Machine-learning estimates, not calculations

We ran ML-hybrid DFT (HSE06) on P on Ti's site next to interstitial Mn in anatase TiO2 (I41/amd) (remark: shallow levels aren't counted) and found that its E_c − ε(6+/5+) is 2.37 eV.
When the O–C complex (O_i–C_O) in bixbyite indium sesquioxide (No. 206) is calculated with estimated hybrid DFT (HSE06) (remark: shallow levels aren't counted), the E_c − ε(4+/2+) is 0.77 eV.
When the C–In complex (C_i–In_Zn) in zinc-blende ZnS (No. 216) is calculated with ML-hybrid DFT (HSE06) (remark: shallow levels aren't counted), the E_c − ε(2+/+) is 2.81 eV.
When the H–C complex (H_i–C_i) in bixbyite scandium(III) oxide is calculated with surrogate hybrid DFT (HSE06) (remark: shallow levels aren't counted), the E_c − ε(+/0) is 2.23 eV.
When the B–Sn complex (B_i–Sn_B) in h-boron nitride (No. 194) is calculated with ML-estimated hybrid DFT (HSE06) (remark: shallow levels aren't counted), the E_c − ε(−/2−) is 0.46 eV.
We ran surrogate hybrid DFT (HSE06) on Sb on Y's site next to a vacancy of O in cubic Y2O3 (Ia-3) (remark: shallow levels aren't counted) and found that its E_c − ε(2−/3−) is 0.45 eV.
We ran estimated hybrid DFT (HSE06) on the vacancy–N complex (V_Hf–N_O) in HfO2 (hafnium dioxide) (No. 29) (remark: shallow levels aren't counted) and found that its E_c − ε(−/3−) is 3.13 eV.
When the Ga–F complex (Ga_O–F_O) in beta-gallia is calculated with ML-hybrid DFT (HSE06) (remark: shallow levels aren't counted), the E_c − ε(2+/+) is 1.51 eV.
When the Zn–Sr complex (Zn_Si–Sr_Si) in sinoite (disilicon dinitride oxide) is calculated with ML-hybrid DFT (HSE06) (remark: shallow levels aren't counted), the E_c − ε(2+/+) is 6.58 eV.
We ran surrogate hybrid DFT (HSE06) on the Cu–Sb complex (Cu_i–Sb_Ce) in ceria (cerium(IV) oxide) (No. 225) (remark: shallow levels aren't counted) and found that its E_c − ε(0/−) is 0.08 eV.
When the W–Lu complex (W_Ge–Lu_Ge) in α-quartz germanium oxide is calculated with surrogate hybrid DFT (HSE06) (remark: shallow levels aren't counted), the E_c − ε(0/−) is 1.25 eV.
When the La–Ag complex (La_Hf–Ag_Si) in hafnon (hafnium orthosilicate) is calculated with ML-estimated hybrid DFT (HSE06) (remark: shallow levels aren't counted), the E_c − ε(2+/+) is 7.18 eV.
We ran ML-predicted hybrid DFT (HSE06) on the C–Ti complex (C_i–Ti_Zr) in monoclinic zirconium oxide (No. 14) (remark: shallow levels aren't counted) and found that its E_c − ε(2+/+) is 2.32 eV.
We ran ML-hybrid DFT (HSE06) on the O–Y complex (O_i–Y_Zn) in ZnTe (zinc telluride) (remark: shallow levels aren't counted) and found that its E_c − ε(+/−) is 0.1 eV.
We ran ML-estimated hybrid DFT (HSE06) on Y on Si's site next to interstitial Si in α-quartz SiO2 (P3221) (remark: shallow levels aren't counted) and found that its E_c − ε(2+/+) is 7.2 eV.
We ran estimated hybrid DFT (HSE06) on the complex formed by the vanadium interstitial and a N-on-As substitution in GaAs (gallium(III) arsenide) (remark: shallow levels aren't counted) and found that its E_c − ε(+/0) is 0.36 eV.
When the Si–Sc complex (Si_C–Sc_C) in diamond (carbon) is calculated with surrogate hybrid DFT (HSE06) (remark: shallow levels aren't counted), the E_c − ε(+/0) is 2.74 eV.
When the Na–Ca complex (Na_i–Ca_Al) in AlN (aluminum nitride) is calculated with ML-hybrid DFT (HSE06) (remark: shallow levels aren't counted), the E_c − ε(+/0) is 4.95 eV.
When the Fe–Si complex (Fe_i–Si_N) in beta-silicon nitride is calculated with estimated hybrid DFT (HSE06) (remark: shallow levels aren't counted), the E_c − ε(2+/+) is 3.62 eV.
When the Cl–C complex (Cl_i–C_Cu) in cuprite (dicopper oxide) is calculated with ML-estimated hybrid DFT (HSE06) (remark: shallow levels aren't counted), the E_c − ε(2+/+) is 1.95 eV.
We ran ML-hybrid DFT (HSE06) on the Sc–Ge complex (Sc_Mo–Ge_Mo) in molybdenite (molybdenum(IV) sulfide) (No. 194) (remark: shallow levels aren't counted) and found that its E_c − ε(2−/3−) is 0.41 eV.
We ran ML-estimated hybrid DFT (HSE06) on Sc on Ge's site next to Y on Si's site in zinc-blende SiGe (F-43m) (an ordered alloy) (remark: shallow levels aren't counted) and found that its E_c − ε(0/−) is 0.6 eV.
We ran surrogate hybrid DFT (HSE06) on In on C's site next to Sc on Si's site in 4H-SiC (P63mc) (remark: shallow levels aren't counted) and found that its E_c − ε(3+/2+) is 2.92 eV.
When the Ni–C complex (Ni_B–C_As) in zinc-blende boron arsenide is calculated with ML-predicted hybrid DFT (HSE06) (remark: shallow levels aren't counted), the E_c − ε(0/−) is 1.06 eV.
We ran ML-estimated hybrid DFT (HSE06) on the F–Ga complex (F_i–Ga_F) in alpha-calcium fluoride (remark: shallow levels aren't counted) and found that its E_c − ε(5+/4+) is 9.44 eV.